- Al-terminated Ta2AlC(0001) covered by Ir(001): ML-r²SCAN+rVV10 (remark: this method failed a lab check) work of separation 5.64 J/m²
- (110)-oriented InNi3Pd6 surface [#11]: ML-r²SCAN work function 4.68 eV
- a-Ga24Te26Se50: ML-r²SCAN+rVV10 (remark: a learned potential made the glass) Young's modulus 23.6 GPa
- amorphous Sb77Y23 oxynitride with 33% N: an ML model of a learned potential density 5.21 g/cm³
- Rb3CeGa3S8 [R-3m]: ML-r²SCAN+rVV10 hole mass 1.70 m_e
- CdSe/CdTe heterostructure (substrate: CdTe(001)): ML-HSE06 + SOC (remark: this method failed a lab check) electron barrier from the first layer into the second 0.65 eV
- a-(SiO2)0.765(Al2O3)0.191(Sc2O3)0.043: ML-r²SCAN (remark: a learned potential made the glass) formation energy -3.01 eV/atom
- Ta2NaRbTe2O12 [#20]: ML-HSE06 predicted band gap 3.99 eV
- GaAs0.625Sb0.375/In0.125Ga0.875As on AlAs(001): ML-HSE06 + SOC (remark: this method failed a lab check) hole barrier from the first layer into the second 0.49 eV
- Bi4Mo4PbO19 [Pmm2]: ML-r²SCAN static dielectric constant 50.4
- BiBa3P [#14]: ML-r²SCAN+rVV10 (remark: without LO-TO splitting) highest zone-center phonon frequency 240 cm-1
- Sr2TlIO6 [#146]: ML-r²SCAN electronic permittivity by r2SCAN 3.91
- film of tetragonal Cr5B3(112) on TiO2(110) (P42/mnm): ML-r²SCAN+rVV10 (remark: this method failed a lab check) work of separation 2.38 J/m²
- Ag2HgGeS4 [Pc], Al on Ge's site: ML-HSE06 (remark: further charges may be stable) transition level above valence band (0/-1) 0.05 eV
- SrO [#225], migration of the O vacancy, ion charge: -2, path: the easiest: ML-HSE06 on a learned potential's paths migration barrier 1.59 eV
- (031)-oriented Ti5Si4 surface [#62]: ML-r²SCAN work function 4.13 eV